Estimates from a network trained on simulations for materials that may not exist (not first-principles results):

With ML-r2SCAN+rVV10 with HSE06 band edges, we obtain for rhombohedral BiFeO3 (11-20) covered by hexagonal TaSi2 (10-10) (remark: this method failed a lab check) an electron barrier height of 1.01 eV.

With ML-r²SCAN, we obtain for amorphous Y45Si40La15 oxide (remark: a learned potential made the glass) an estimated Eg including tail states of 4.51 eV.

With ML-r2SCAN+rVV10 with HSE06 band edges, we obtain for cubic KZnF3 (100) on top of tetragonal BaWO4 (001) a VBO (KZnF3 − BaWO4) of 0.04 eV.

With ML-GGA-PBEsol, we obtain for Zr2TiO6 [P42/mnm] a ΔHf of -3.35 eV/atom.

Calculations on NiSnTeO6 [P312] with ML-r²SCAN (remark: without LO-TO splitting) yield a top zone-centre optical mode of 728 cm⁻¹.

Calculations on a (30-31) slab of SrPt4Ga6 [P-6m2] with ML-r²SCAN yield a specific surface energy of 1.10 J/m2.

With ML-HSE06 + spin-orbit coupling, we obtain for Ge0.9375Sn0.0625/Zn0.6875Mg0.3125S0.0625Se0.9375 on GaAs(001) (remark: this method failed a lab check) a CBO (Zn0.6875Mg0.3125S0.0625Se0.9375 − Ge0.9375Sn0.0625) of 0.19 eV.

With ML-r2SCAN+rVV10, we obtain for glassy As49Sb23Se28 (remark: a learned potential made the glass) a ΔE_form of 0.02 eV/atom.

Calculations on GaVO4 [Pnma] with ML-r2SCAN+rVV10 yield an estimated electronic band gap of 3.44 eV.

With ML-r2SCAN+rVV10, we obtain for SrYAgTeSe2 [Cmcm] a mh of 0.55 m0.

With ML-r2SCAN+rVV10, we obtain for amorphous Si66B27Al7 oxynitride with 16% N (remark: a learned potential made the glass) a mass density of 2.24 g cm⁻³.

With ML-r2SCAN+rVV10, we obtain for glassy Ta0.75Sc0.25O2.25 (remark: a learned potential made the glass) a mass density of 7.04 g cm⁻³.

Calculations on interstitial Al in Ag2ZnIn2O5 [Cm] with an ML model of the study of a defect (r2SCAN, against HSE06's band edges) (remark: further charges may be stable) yield an E_form (mid-gap Fermi level, growth conditions favoring the defect) of 3.25 eV.

With ML-r2SCAN+rVV10, we obtain for LiTl3U3S8 [R-3m] (300 K) a κL (isotopically pure) of 0.90 W m-1 K-1.

Calculations on a (021) slab of CaGdO2Ge2 [Pmn21] with ML-r²SCAN yield a specific surface energy of 0.78 J/m2.

With ML-r²SCAN, we obtain for Hf6RuGa2 [P-62m] a bulk modulus of 129 GPa.